These calculated values have been blurred a little, so none is exact.

The approximate HSE06 number for the association energy (neutral defects, > 0 is attractive) of a Li–B defect pair (Li_Ga–B_Ga) in α-gallium nitride is about 0.3 eV.
With the approximate HSE06 functional, the association energy (neutral defects, > 0 is attractive) for a N–Cl defect pair (N_O–Cl_O) in wurtzite zinc oxide works out to 1.57 eV.
The approximate HSE06 prediction for the association energy (Fermi level in the middle of the gap, > 0 is attractive) of a Sn–In defect pair (Sn_Ga–In_Ga) in β-gallium oxide (C2/m) is 0.03 eV.
System: the Zn0.1875Mg0.8125S0.875Se0.125/ZnS1−xTex (x = 0.375) heterojunction (substrate: GaAs(001)); functional: approximate HSE06+SOC; ΔE_v (Zn0.1875Mg0.8125S0.875Se0.125 relative to ZnS0.625Te0.375): -2.0 eV.
As for a vacancy–P defect pair (Va_Si–P_Si) in zircon (ZrSiO4) (remark: P_Si–v_Si can rearrange into a lower defect), the metastable trap level E_t − E_v (-/2-) with approximate r²SCAN comes out at 1.16 eV.
Checked the approximate r²SCAN energy of the highest saddle point for an impurity jump for vacancy-mediated Si diffusion on the B sublattice in zinc-blende boron arsenide (q=-2) and got about 1.70 eV.
Using approximate PBE0, we find that the association energy ((C_O–Ca_Hf)•• from C_O•••• + Ca_Hf′′, > 0 is attractive) for a Ca–C defect pair (Ca_Hf–C_O) in m-hafnium oxide is 2.40 eV.
We consider B_i diffusion in zinc-blende ZnTe (q=-1), for which the approximate HSE06 migration barrier for 3D diffusion is about 0.4 eV.
